| Formula | Space group | System | Functional | Remark | Result |
|---|---|---|---|---|---|
| Pnma Sb₂S₃(101)/P4₁2₁2 SiO₂(101) interface, lattice match 2 | - | - | ML-r²SCAN+rVV10 with HSE06 band edges | - | valence band offset E_v(film) − E_v(substrate) 3.31 eV |
| monoclinic Lu₁₂Zr₁₁PO₄₁N | Cm, no. 8 | (201̄) slab | ML-r2SCAN | - | valence band maximum below the vacuum level 6.32 eV |
| rhombohedral Rh₄Au₃ | R3̄m, no. 166 | - | ML-r2SCAN | - | modulus of rigidity (G) 63 GPa |
| Y2In4CoMo | P41212 | - | ML-r2SCAN | - | predicted band gap 0.00 eV |
| TaNi₂ deposited on Ge(001) | - | - | ML-r²SCAN with HSE06 band edges | this method failed a lab check | electron barrier height 0.56 eV |
| trigonal dipotassium monoxide | P3̄m1, no. 164 | point defect V_K⁰, K-rich | ML-r2SCAN | - | energy of formation 1.74 eV |
| monoclinic Y₃CrBi | P2₁/m, no. 11 | - | ML-r²SCAN+rVV10 | - | predicted band gap 0.00 eV |
| Rb2NaCoH6 | P-3m1 | - | ML-HSE06 | - | predicted band gap 4.32 eV |
| monoclinic TaNiTe₂ | P2₁/c, no. 14 | - | ML-r²SCAN+rVV10 | - | plasma frequency 1.70 eV |
| Fm3̄m Mg₂Sn(110)/Pnma MoO₃(100) interface | - | - | ML-r²SCAN+rVV10 with HSE06 band edges | - | valence band offset E_v(film) − E_v(substrate) 3.19 eV |
| rhombohedral Sr₆PbPd(BO₃)₆ | R3̄, no. 148 | - | ML-HSE06 | - | predicted band gap 3.32 eV |
| Ge₀.₃₁₂₅Si₀.₆₈₇₅/Ge₀.₄₃₇₅Si₀.₅₆₂₅, strained to Ge (110) | - | - | ML-HSE06 + SOC | this method failed a lab check | valence band offset E_v(first layer) − E_v(second layer) -0.06 eV |